| compound | symmetry | functional | effective hole mass [m_0] |
|---|---|---|---|
| K2SrCl4 | Pbam | ML-r²SCAN+rVV10 | 4.0 |